Estimated by a model fitted to DFT

Task: estimate the ML-predicted HSE06 result for Lu on Zn's site next to Mg on Ga's site in crystalline InGaZnO4, with Ga and Zn ordered in rows.
Answer: charge-conserving binding energy for Lu_Zn(+1) + Mg_Ga(0) → Lu_Zn–Mg_Ga(+1) 0.1 eV

Q: What does ML-estimated HSE06 give for an extra F atom between lattice sites directly beside the Co_i defect in diamond-cubic Ge?
A: The pair binding energy for a Fermi level at the conduction band's bottom is 0.52 eV.

Task: estimate the ML-HSE06 result for the nearest-neighbour pair of substitutional Na on the Si site and Mg at a site normally held by Si in α-quartz SiO2 (space group P3221).
Answer: complex binding energy with E_F at the valence band's top 2.6 eV

Q: What does estimated HSE06 give for a vacant nitrogen site beside barium replacing a silicon atom in β-Si3N4?
A: The binding energy in the neutral charge state is 5.26 eV.

Task: estimate the ML-estimated r2SCAN result for the B interstitial, q = +1 in YOF (space group R-3m) (rhombohedral).
Answer: hopping barrier for long-range diffusion 0.93 eV

Task: estimate the ML-estimated HSE06 result for Cu on Hf's site next to I on O's site in monoclinic HfO2 (remark: shallow levels aren't counted).
Answer: energy of the 0/-1 transition above the valence band top 2.3 eV

Task: estimate the ML-HSE06 result for the In_Ti-Li_Ti pair in rutile TiO2 (remark: shallow levels aren't counted).
Answer: transition level above valence band (-2/-4) 0.97 eV

Q: What does surrogate HSE06 give for a C_B substitution paired with interstitial Fe in cubic BN?
A: The binding energy (positive if they attract) (C_B(0) + Fe_i(0) → C_B–Fe_i(0)) is 2.14 eV.

Q: What does surrogate HSE06 give for Re on the Ga sublattice adjacent to the Be_Ga substitutional defect in alpha-GaN?
A: The binding energy when E_F lies at mid-gap is 1.05 eV.

Task: estimate the estimated r2SCAN result for P_i, q = 0 in SiC (space group P63mc) (4H).
Answer: migration barrier 1.51 eV

Q: What does surrogate HSE06 give for C at a S site paired with Sb in place of one Mo atom in bulk 2H-MoS2?
A: The energy released by the reaction C_S(-1) + Sb_Mo(-1) → C_S–Sb_Mo(-2) is -0.29 eV.

Q: What does ML-predicted HSE06 give for the nearest-neighbour pair of Ni at an interstitial site and substitutional Al on the In site in cubic In2O3?
A: The binding energy (attraction positive) for Al_In(0) + Ni_i(0) → Al_In–Ni_i(0) is 0.35 eV.

Q: What does ML-HSE06 give for the nearest-neighbour configuration of a single Zr interstitial and the In_Zr substitutional defect in HfZrO4 (space group Pc) (an ordered alloy) (remark: shallow levels aren't counted)?
A: The -3/-4 level relative to the VBM is 5.57 eV.

Q: What does surrogate HSE06 give for interstitial Be as a nearest neighbour of a single Si atom replacing Ge in alpha-quartz GeO2 (space group P3121)?
A: The binding energy for E_F pinned at mid-gap is 0.07 eV.

Task: estimate the ML-predicted HSE06 result for the nearest-neighbour configuration of I substituting for O and a single Ca atom replacing Ga in β-Ga2O3 (space group C2/m).
Answer: association energy for Ca_Ga(-1) + I_O(+1) → Ca_Ga–I_O(0) 0.56 eV

Task: estimate the ML-HSE06 result for a complex of a Ca atom occupying a Sn site and Sb on the Sn site in tetragonal rutile SnO2.
Answer: binding energy of the neutral pair 2.69 eV

Q: What does surrogate HSE06 give for Ag on Si's site next to Lu on Si's site in zircon, ZrSiO4 (remark: shallow levels aren't counted)?
A: The transition level above valence band (-1/-2) is 1.65 eV.

Task: estimate the estimated HSE06 result for an empty N lattice site and the Fe_Si substitutional defect side by side in orthorhombic Si2N2O.
Answer: binding energy (positive if they attract) (between neutral defects) 4.1 eV

Task: estimate the ML-predicted HSE06 result for a vanadium interstitial paired with a substitutional antimony atom in diamond cubic Si (space group Fd-3m, no. 227) (remark: shallow levels aren't counted).
Answer: transition level above valence band (+2/+1) 0.63 eV

Task: estimate the surrogate r2SCAN result for Cr migration by the interstitial mechanism in ZrO2 (space group P21/c) (monoclinic, charge +1).
Answer: diffusion barrier 2.7 eV

Task: estimate the estimated HSE06 result for Al on B's site next to Si on As's site in zinc-blende BAs.
Answer: neutral-state association energy 0.01 eV

Task: estimate the surrogate HSE06 result for the nearest-neighbour configuration of Te occupying one As site and the I-on-As substitution in zinc-blende GaAs.
Answer: binding energy associated with I_As(+2) + Te_As(+1) → I_As–Te_As(+3) -0.58 eV

Q: What does estimated HSE06 give for Si on O's site next to Zr on Al's site in alpha-Al2O3 (space group R-3c) (remark: shallow levels aren't counted)?
A: The E_C − ε(-2/-3) is 0.36 eV.

Q: What does ML-estimated HSE06 give for one Sc atom in place of a host Zn atom as a nearest neighbour of Ti at a site normally held by Zn in cubic ZnS?
A: The binding energy (positive if they attract) (Sc_Zn(+1) + Ti_Zn(+2) → Sc_Zn–Ti_Zn(+3)) is -0.72 eV.